* film of CuAu(101) on yttrium orthosilicate (1̄11): ML-r2SCAN+rVV10 (remark: this method failed a lab check) work of separation 0.94 J/m²